Neural-network predictions for known or invented materials (not simulated directly):

a-Sc65H35 (mass density 1.919 g cm⁻³) / ML-r2SCAN+rVV10 (remark: a learned potential made the glass) / energy of formation -0.41 eV atom⁻¹
La4AsP2Se [P2/m] / ML-r2SCAN+rVV10 / ω_p 3.43 eV
Li on AlN(0001) / ML-r2SCAN meta-GGA / interfacial energy per unit area (γ_int) 1.26 J/m²
(1 5 0) Sc3OC2 surface [Immm] / ML-r2SCAN meta-GGA / surface energy γ 1.43 J/m²
Ba2Ge5N8 [Pmn2_1], N interstitial (N_i) / ML-HSE06 hybrid DFT (remark: further charges may be stable) / (−1/0) CTL above the VBM 2.26 eV
Na2TlPS4 [P2/m] / ML-HSE06 hybrid DFT / predicted band gap 2.06 eV
β-Al0.25In0.25Ga1.5O3/β-AlGaO3 grown on β-AlGaO3(001) / an ML model of a dielectric-dependent hybrid with spin–orbit coupling (remark: this method failed a lab check) / barrier height for holes going from the first layer to the second layer 0.19 eV
Ca2LiCrO6 [R3], at 300 K / ML-r2SCAN meta-GGA / isotopically pure lattice thermal conductivity 2.54 W m-1 K-1